ML-r²SCAN+rVV10 predicts that K(110) on GeO2(100) (rutile structure) (remark: this method failed a lab check) has an interfacial work of separation of 1.10 J/m².